Estimates from a network trained on simulations for known or invented materials (not calculations).

CdAs2F12 (P-1) by ML-r2SCAN+rVV10 -> hole mass 21 m_e